Surrogate-model predictions for known or invented materials.

compound, space group, functional, result
YNi₃/GaAs (001) contact, -, ML-r2SCAN meta-GGA, interface energy E_int -0.39 J m-2
K₃VGePO₉, No. 8, ML-r2SCAN meta-GGA, shear modulus 20.1 GPa